Output of a DFT surrogate for possibly hypothetical materials.

Crystal; Symmetry; Method; Remark; Result
hexagonal CaIr3Sb2; P6/mmm, hexagonal; ML-r2SCAN; -; bulk modulus B 157 GPa
orthorhombic TiMoSi4; Cmmm, orthorhombic; ML-r2SCAN; -; plasma frequency 3.32 eV
Ti5Ge3 on InAlP2(110); -; ML-r2SCAN; -; γ_int 0.31 J m⁻²
rhombohedral Ba4Ag25S8ClF17; R3m, rhombohedral; ML-HSE06; -; estimated band gap 0.00 eV
interface between largely disordered BePb and amorphous HfO2; -; ML-r2SCAN; a learned potential made the glass; unrelaxed Wad 1.69 J m⁻²
(221) cubic ScPt3B surface; Pm-3m, cubic; ML-r2SCAN; -; surface energy σ 1.24 J m⁻²
hexagonal Y3IrAgAuIn3; P-6, hexagonal; ML-r2SCAN; -; plasma frequency 3.69 eV
amorphous Ru79Ti21 oxynitride with 30% N; -; ML-r2SCAN; a learned potential made the glass; formation energy -1.54 eV atom⁻¹